Task: estimate the ML model of the study of a defect (r²SCAN+rVV10, against HSE06's band edges) result for B at an interstitial site in Be4 Po1 Te3 (Pmn21) (remark: further charges may be stable).
Answer: ΔHf of the defect at EF = E_VBM + Eg/2 in its most favorable growth limit 3.66 eV

Q: What does ML-r²SCAN with HSE06 band edges give for Y on the Ba site in As1 Ba1 F7 (P-1) (in the growth limit that most favours this defect) (remark: further charges may be stable)?
A: The formation energy ΔEf with the Fermi level at the center of the bandgap is 1.00 eV.

Task: estimate the ML-r²SCAN with HSE06 band edges result for Sc vacancy in Sc3InS6 (R3) (in the growth that favours it most) (remark: further charges may be stable).
Answer: formation energy ΔEf with the Fermi level at the center of the bandgap 1.83 eV

Q: What does ML-r²SCAN with HSE06 band edges give for C at an interstitial site in F1 Na5 O16 Pr4 Si4 (I-4) (in the growth limit that most favours this defect) (remark: further charges may be stable)?
A: The formation energy ΔEf with the Fermi level at the center of the bandgap is 4.04 eV.

Task: estimate the ML-r²SCAN with HSE06 band edges result for Nd on the Ca site in perovskite CaHfS3 (in the growth limit that most favours this defect) (remark: further charges may be stable).
Answer: formation energy ΔEf with the Fermi level at the center of the bandgap -0.91 eV

Task: estimate the ML-r²SCAN with HSE06 band edges result for S vacancy in Ag2BeSiS4 (Pmn21) (in the growth that favours it most) (remark: further charges may be stable).
Answer: formation energy ΔEf with the Fermi level at the center of the bandgap 1.66 eV

Task: estimate the ML-r²SCAN with HSE06 band edges result for Cu vacancy in AgCuCdGeS4 (I-4) (in the growth that favours it most) (remark: further charges may be stable).
Answer: formation energy ΔEf with the Fermi level at the center of the bandgap 0.30 eV

Task: estimate the ML-r²SCAN with HSE06 band edges result for Ta on Si's site in Sr2SiO4 (Fddd) (in the growth that favours it most) (remark: further charges may be stable).
Answer: formation energy ΔEf with the Fermi level at the center of the bandgap 0.05 eV

Task: estimate the ML-r²SCAN with HSE06 band edges result for a S-site vacancy in arsenopyrite (FeAsS) (in the growth limit that most favours this defect) (remark: further charges may be stable).
Answer: formation energy ΔEf with the Fermi level at the center of the bandgap 3.00 eV

Q: What does ML-r²SCAN+rVV10 with HSE06 band edges give for S on the Cl site in As1 Cd2 Cl2 (P21/c) (in the growth limit that most favours this defect) (remark: further charges may be stable)?
A: The formation energy ΔEf with the Fermi level at the center of the bandgap is 0.01 eV.

Q: What does an ML model of the study of a defect (r²SCAN+rVV10, against HSE06's band edges) give for Si on the As site in As2 Ge1 Se4 (R-3m) (remark: further charges may be stable)?
A: The ΔHf of the defect at EF = E_VBM + Eg/2 in its most favorable growth limit is 0.59 eV.

Q: What does ML-r²SCAN+rVV10 with HSE06 band edges give for N on the Se site in Ag2 Ba1 Se4 Sn1 (I222) (in the growth limit that most favours this defect) (remark: further charges may be stable)?
A: The formation energy ΔEf with the Fermi level at the center of the bandgap is 2.93 eV.